ML-r2SCAN gives RhFe₂₁Al₃Y₂Ba₈ (P6̄2m, no. 189) a P(EF) of -33 %. ML-r2SCAN predicts that a neutral N vacancy in In₂AlYN₄ (P1, no. 1) (N-rich growth conditions) has a defect formation energy without geometry optimisation of 2.12 eV.